Estimates for ideal, clean interfaces

Fd-3m ZrW2(111) on P42/mnm ZnSb2O6(101)
functional: estimated r2SCAN+rVV10
remark: this method failed a lab check: work of separation
work of separation: 4.3 J/m²

Cu (100) on top of FeAl6 (001)
functional: estimated r2SCAN+rVV10
work of separation: 2.9 J/m²

YH2 (111) on top of K2Se (111)
functional: estimated r2SCAN+rVV10
remark: this method failed a lab check: work of separation
work of separation: 0.2 J/m²

ScPt3 (100) on top of Co3O4 (100)
functional: estimated r2SCAN+rVV10
remark: this method failed a lab check: work of separation
work of separation: 3.7 J/m²

TiTc (100) on top of Ba2Nb5O9 (001)
functional: estimated r2SCAN+rVV10
work of separation: 2.3 J/m²

Al (100) on top of NdGa2 (10-12)
functional: estimated r2SCAN+rVV10
work of separation: 2 J/m²

LaOCl (001) on top of Al5C3N (0001)
functional: estimated r2SCAN+rVV10
work of separation: 0.3 J/m²

YGe3 (010) on top of LiF (100)
functional: estimated r2SCAN+rVV10
remark: this method failed a lab check: work of separation
work of separation: 0.8 J/m²

Lu (10-11) on top of GaSb (110)
functional: estimated r2SCAN+rVV10
remark: this method failed a lab check: work of separation
work of separation: 2.3 J/m²

Ag3Sn (001) on top of VNi3 (001)
functional: estimated r2SCAN+rVV10
work of separation: 2.9 J/m²

Mo2GaC (0001) on top of BaMg2P2 (0001)
functional: estimated r2SCAN+rVV10
remark: this method failed a lab check: work of separation
work of separation: 2.2 J/m²

Ir (111) on NbN (001)
functional: estimated r2SCAN+rVV10
remark: this method has passed no lab check, and failed one on pairs that react
work of separation: 3.8 J/m²

ScS (100) on top of 4H SiC (11-20)
functional: estimated r2SCAN+rVV10
remark: this method failed a lab check: work of separation
work of separation: 2 J/m²

TiIr3 (110) on top of Ti2N (110)
functional: estimated r2SCAN+rVV10
work of separation: 5.8 J/m²

CoAl (110) on top of CuTe (001)
functional: estimated r2SCAN+rVV10
work of separation: 1.4 J/m²

CuCrO2 (1-102) on top of PbSe (100)
functional: estimated r2SCAN+rVV10
work of separation: 0.7 J/m²